Estimates from a network trained on simulations for materials that may not exist.

Q: What does ML-HSE06 with spin–orbit coupling give for the InxAl1−xN (x = 0.3125)–AlxGa1−xN (x = 0.0625) heterointerface, strained to ZnO (0001) (remark: this method failed a lab check)?
A: The conduction-band offset (Al0.0625Ga0.9375N minus In0.3125Al0.6875N) is 0.17 eV.

Q: What does ML-HSE06 with spin–orbit coupling give for the CdS0.125Se0.5625Te0.3125–HgxMg1−xSe (x = 0.375) heterointerface, strained to ZnTe (001) (remark: this method failed a lab check)?
A: The conduction-band offset (Hg0.375Mg0.625Se minus CdS0.125Se0.5625Te0.3125) is 0.03 eV.